Estimated by a model fitted to DFT

{"formula": "R-3m HgIn(10-14) on Fm-3m HoTe(100)", "xc": "ML-estimated r2SCAN+rVV10", "interfacial work of separation [J m⁻²]": 1.2}
{"formula": "rhombohedral ZnTiO3(0001)/B3 AlSb(111)B interface", "xc": "ML-estimated r2SCAN+rVV10", "interfacial work of separation [J m⁻²]": 1.7}